# Approximate values from a learned model (not first-principles results)

Q: What does ML-DFT-r2SCAN give for Au dissolved in Pd at 550 K?
A: The ΔG_seg at grain boundaries is -0.16 eV.

Q: What does ML-DFT-r2SCAN give for Cd in Al at 900 K?
A: The ΔG_seg at grain boundaries is -0.37 eV.

Q: What does ML-DFT-r2SCAN give for La in Ir at 600 K?
A: The ΔG_seg at grain boundaries is -2.20 eV.

Task: estimate the ML-DFT-r2SCAN result for N dissolved in Cu at 850 K.
Answer: ΔG_seg at grain boundaries -0.57 eV

Task: estimate the ML-DFT-r2SCAN result for Sn in Cu at 450 K.
Answer: ΔG_seg at grain boundaries -0.63 eV

Task: estimate the ML-DFT-r2SCAN result for Au dissolved in Ta at 700 K.
Answer: ΔG_seg at grain boundaries -0.53 eV

Task: estimate the ML-DFT-r2SCAN result for Mo dissolved in Ni at 750 K.
Answer: ΔG_seg at grain boundaries -0.28 eV

Task: estimate the ML-DFT-r2SCAN result for Zr dissolved in Ru at 400 K.
Answer: ΔG_seg at grain boundaries -0.68 eV

Q: What does ML-DFT-r2SCAN give for P in Mo at 850 K?
A: The ΔG_seg at grain boundaries is -1.76 eV.

Task: estimate the ML-DFT-r2SCAN result for P in Al at 500 K.
Answer: ΔG_seg at grain boundaries -0.60 eV

Q: What does ML-DFT-r2SCAN give for Br dissolved in Al at 650 K?
A: The ΔG_seg at grain boundaries is -1.62 eV.

Q: What does ML-DFT-r2SCAN give for In dissolved in Ir at 450 K?
A: The ΔG_seg at grain boundaries is -0.82 eV.

Q: What does ML-DFT-r2SCAN give for Ca dissolved in Co at 550 K?
A: The ΔG_seg at grain boundaries is -1.50 eV.

Q: What does ML-DFT-r2SCAN give for Ba in hcp Co at 550 K?
A: The ΔG_seg at grain boundaries is -2.07 eV.

Task: estimate the ML-DFT-r2SCAN result for Be in Pd at 400 K.
Answer: ΔG_seg at grain boundaries -0.55 eV

Task: estimate the ML-DFT-r2SCAN result for N dissolved in Ta at 550 K.
Answer: ΔG_seg at grain boundaries -1.31 eV